Surrogate-model predictions

zinc-blende GaAs (F-43m), Se on As's site next to interstitial O
functional: ML-predicted HSE06
neutral-state association energy: 0.11 eV

o-HfO2 (Pca21), Fe_Hf-Na_Hf pair
functional: surrogate HSE06
binding energy (positive if they attract) (Fe_Hf(-2) + Na_Hf(-3) → Fe_Hf–Na_Hf(-5)): -0.84 eV